# Learned estimates of DFT results for materials that may not exist

Mo(N3)2(01-13) surface (P-3m1) by an ML model of the study of adsorption in HSE06 (starting from r2SCAN+rVV10's structures) -> CO adsorption energy (HSE06) -0.3 eV
La7HfZn2Ge3Rh3(100) surface (Fmm2) by ML-RPBE -> *NH2 adsorption energy ΔE from RPBE -1.1 eV
BaMg2Sn(111) surface (Cmcm) by ML-RPBE -> C adsorption energy (RPBE) 3.1 eV
IrB(11-21) surface (P-6m2) by ML-RPBE -> H adsorption energy (RPBE) -0.4 eV
BaAuIn3(112) surface (I4mm) by ML-r²SCAN -> H adsorption energy (r2SCAN) -0.1 eV
Mn8O21 (P-1), (012) surface by an ML model of the study of adsorption in HSE06+D4 (starting from r2SCAN's structures) -> ΔE_ads of H (HSE06-D4) -2.1 eV
V2Co3Sn(10-10) surface (P63/mmc) by an ML model of the study of adsorption in HSE06+D4 (starting from r2SCAN's structures) -> ΔE_ads of N (HSE06-D4) -2.1 eV
Pd4Ag3Hg(113) surface (Amm2) by an ML model of the study of adsorption in HSE06+D4 (starting from r2SCAN's structures) -> ΔE_ads of S (HSE06-D4) -1.3 eV